Surrogate-model predictions

{"compound": "baddeleyite-type hafnium oxide", "system": "P–vacancy defect pair (P_Hf–V_Hf)", "method": "ML-estimated HSE06", "remark": "shallow levels aren't counted", "trap depth Ec − Et (-3/-5) [eV]": 0.73}
{"compound": "4H-silicon carbide", "system": "Mg–F defect pair (Mg_Si–F_i)", "method": "ML-predicted HSE06", "remark": "shallow levels aren't counted", "trap level Et − Ev (-1/-3) [eV]": 2.28}